Surrogate-model predictions

formula  functional  remark  W_sep [J m-2]
NbGe2 (10-10) (P6222)/ScSb (100) (Fm-3m)  ML-estimated r2SCAN+rVV10  -  1.63
V (110)–Al-terminated Nb2AlC (0001) (211 MAX structure) interface  ML-estimated r2SCAN+rVV10  this method has passed no lab check, and failed one on pairs that react  4.16
ZrGe (110) (Pnma)/BaO2 (001) (I4/mmm)  ML-estimated r2SCAN+rVV10  this method failed a lab check: work of separation  1.08
ScB2 (10-11) (P6/mmm)/Li (110) (Im-3m)  ML-estimated r2SCAN+rVV10  -  1.97
Pm-3n Nb3Au(110) on Fm-3m Ag(111)  ML-estimated r2SCAN+rVV10  -  3.04
Bi (01-15) (R-3m)/RuO2 (101) (P42/mnm)  ML-estimated r2SCAN+rVV10  -  0.89
RuO2 (110) (P42/mnm)/SrH2 (001) (Pnma)  ML-estimated r2SCAN+rVV10  this method failed a lab check: work of separation  2.02
Cr (110)–HfC (110) (rock salt structure) interface  ML-estimated r2SCAN+rVV10  this method has passed no lab check, and failed one on pairs that react  4.77
P63/mmc Co(0001) on P-1 HfZrO4(110) [baddeleyite (110)]  ML-estimated r2SCAN+rVV10  this method failed a lab check: work of separation  1.37
AlP (111)B (F-43m)/CdF2 (111) (Fm-3m)  ML-estimated r2SCAN+rVV10  -  1.85
P31c Si3N4(10-10) on F-43m AlAs(110)  ML-estimated r2SCAN+rVV10  -  2.04
Pm-3m NbRh3(100) on Fm-3m PbS(100)  ML-estimated r2SCAN+rVV10  this method failed a lab check: work of separation  2.29
TbHg (100) (Pm-3m)/GeTe (11-20) (R3m)  ML-estimated r2SCAN+rVV10  this method failed a lab check: work of separation  2.42
NaBr (110) (Fm-3m)/KSmS2 (10-14) (R-3m)  ML-estimated r2SCAN+rVV10  -  0.44
SiTe2 (0001) (P-3m1)/MgBe2N2 (0001) (P-3m1)  ML-estimated r2SCAN+rVV10  this method failed a lab check: work of separation  0.36
Cu2CdSiSe4 (010) (Pmn21)/RuSi (100) (P213)  ML-estimated r2SCAN+rVV10  -  1.25